# Properties predicted by machine learning

Task: estimate the ML-HSE06+SOC result for the interface of GaSb with AlGaSb (Al content 81.25%), pseudomorphic on GaAs(001) (remark: this method failed a lab check).
Answer: conduction band offset (Al₀.₈₁₂₅Ga₀.₁₈₇₅Sb relative to GaSb) -0.2 eV